Estimates for ideal, clean interfaces

{"compound": "hexagonal Hf5Al3N(10-11)/body-centered cubic Mo(111) junction", "method": "ML-r2SCAN+rVV10", "work of separation W_sep [J/m²]": 4.06}